1. W$_{7}$BeTi$_{2}$Ho$_{14}$O$_{47}$ (I4/m), (0 0 1) facet: ML-r2SCAN surface energy 1.3 J/m²
2. C$_{6}$H$_{4}$Br$_{2}$ClN (P2$_{1}$/c): ML-r2SCAN+rVV10 hole mass 5 m_e
3. SrIn$_{2}$O$_{4}$(100) contacted by Au(100), coincidence cell 2: ML-r2SCAN+rVV10 with HSE06 band edges (remark: this method failed a lab check) electron barrier 1.3 eV
4. trigonal SiO$_{2}$(01$\bar{1}$1)/Cu$_{2}$HgSiSe$_{4}$(110) interface: ML-r2SCAN+rVV10 (remark: this method failed a lab check) work of separation 0.7 J/m²